At the ML-RPBE level, a (310)-oriented Zn5Ga2 surface in I4/mmm shows an OH adsorption energy (RPBE) of -0.1 eV.
At the ML-r2SCAN+rVV10 level, amorphous Al66B20Ni14 oxynitride with 41% N (remark: a learned potential made the glass) shows a per-atom formation energy of -2.1 eV/atom.
According to ML-DFT-r2SCAN, a (01-12)-oriented Y2Os3Rh surface in R-3m has a WF of 3.7 eV.
At the ML-DD-RSH-CAM level, a Nb dopant on a Po site in PoO2 in R-3m (remark: further charges may be stable) shows a (+/0) level relative to the valence band maximum of 2.9 eV.
According to ML-DFT-r2SCAN, a (001)-oriented CoAu2 surface in I4/mmm has a specific surface energy of 1.0 J/m2.
At the ML-DFT-r2SCAN level, HgIr2O5 in P2_1/c shows an estimated bandgap energy of 0.0 eV.
According to ML-DFT-HSE06, La3Cr3SnC2N in Cm has an estimated bandgap energy of 0.0 eV.
According to ML-r2SCAN+rVV10 with HSE06 band edges, sinoite-type Si2N2O(110) covered by Ca(001) has a Schottky barrier height for electrons of 3.0 eV.
According to ML-r2SCAN with hybrid band edges, a monolayer WSe2 channel with a Hf0.6Sr0.4O1.6 dielectric (remark: a learned potential made the glass; this method failed a lab check) has an electron injection barrier of 2.7 eV.
At the ML-r2SCAN+rVV10 level, a film of body-centered tetragonal In(110) on monoclinic Pd7Se2(001) (remark: this method failed a lab check) shows a W_sep of 2.6 J/m2.
At the ML-DFT-r2SCAN level, a neutral vacant In site in MgPd2In4 in R-3m (indium-rich environment) shows a formation energy of 1.3 eV.
At the ML model of a learned potential level, a-Ge–Sb–Se (14 at.% Ge, 26 at.% Sb and 60 at.% Se) shows a dens. of 4.8 g/cm3.
According to ML-r2SCAN+rVV10, the VS2–monolayer SnS interface has an ideal work of separation (unrelaxed) of 0.4 J/m2.
According to ML-DFT-r2SCAN, CaBiO2Br in P21/m has a static relative permittivity of 12.
According to ML-r2SCAN with HSE06 band edges, Pd on Zn's site in ZnPdF6 in R-3 (in the growth that favours it most) (remark: further charges may be stable) has a defect formation energy at mid-gap of 0.0 eV.
At the ML-r2SCAN+rVV10 with HSE06 band edges level, cubic ScPt3(110) deposited on orthorhombic Ge2ON2(110) (remark: this method failed a lab check) shows a Schottky barrier height for electrons of 1.8 eV.